Estimates for ideal, clean interfaces

Formula	Theory	Remark	Interfacial work of separation [J m⁻²]
rhombohedral LaAlO3 (01-12) covered by fcc Au (111)	ML-r2SCAN+rVV10	this method failed a lab check: work of separation	1
Ni (111) on a MnP-type PtSi (210) substrate	ML-r2SCAN+rVV10	this method has passed no lab check, and failed one on pairs that react	3
hexagonal Tm (0001) covered by bcc Ta (111)	ML-r2SCAN+rVV10	-	3.4
palmierite-type Ba3V2O8 (0001) covered by TiSi2 (001) [Fddd]	ML-r2SCAN+rVV10	this method failed a lab check: work of separation	0.7
rhombohedral LaAlO3 (10-14) covered by fluorite-type PrH2 (110)	ML-r2SCAN+rVV10	this method failed a lab check: work of separation	1.7
hexagonal Zn (0001) covered by Pu2C3-type Y2C3 (110)	ML-r2SCAN+rVV10	-	1.8
hexagonal LaCu2 (10-11) covered by ZrSi2-type HfGe2 (010)	ML-r2SCAN+rVV10	-	2.6
Ru (0001) on a ZrO2-terminated cubic perovskite-type BaZrO3 (001) substrate	ML-r2SCAN+rVV10	this method failed a lab check: a work of adhesion's change between two substrates	1.4